# ML estimates for real and hypothetical materials (not simulated directly)

the Ag4Al2O5(100) surface in Pnna (from the bulk band edges) was studied in ML-DFT (r2SCAN), where its IP equals 5.6 eV.
amorphous Nb20W13Te38S29 was studied in ML-r²SCAN+rVV10 (remark: a learned potential made the glass), where its density equals 6.0 g/cm^3.
Within ML-DFT (r2SCAN), Na2Li6Ti12B32I in R-3m is found to have a bulk modulus K of 95 GPa.
Within ML-r²SCAN+rVV10, Nb (110)/1L-BiOBr is found to have an unrelaxed work of adhesion of 0.7 J m⁻².
ZnGa2SiN4 in Pc was studied in ML-hybrid DFT (HSE06), where its predicted E_gap equals 4.1 eV.
Within ML-r²SCAN+rVV10, amorphous Sn19Ge17Se64 (remark: a learned potential made the glass) is found to have a ΔE_form of -0.2 eV per atom.
Li2WO4·H2O in P21 was studied in ML-DFT (r2SCAN), where its effective mass of a hole (m*_h) equals 15 m_0.
Sc2TiAu3 in P4/mmm was studied in ML-revTPSS, where its predicted E_gap equals 0.0 eV.